Estimated by a model fitted to DFT

Task: estimate the estimated r2SCAN+rVV10 result for cubic RbBr(110) grown on tetragonal MnF2(110).
Answer: interfacial work of separation 0.43 J/m2